Estimates, from a fitted model

# ML-estimated direct bandgap [eV]; ML-estimated total thermal conductivity [W/(m K)]; ML-estimated melting point [K]
SeC6O6 (Pnma, orthorhombic) is 4.08 3.08 364
Zn0.89Mn0.11S is 3.29 5.3 1647
In0.16Ga0.84P is 2.38 19.8 1493
GaSe0.21Te0.79 is 1.43 4.94 1103
SrY2MgS5 is 2.86 1.44 1752
Rb4Li15In3Te2O18 is 4.67 1.27 1230
Cd0.96Hg0.04S (P63mc) is 2.43 6.4 1609
KAl5S8 (C2/m, monoclinic) is 3.95 2.18 1333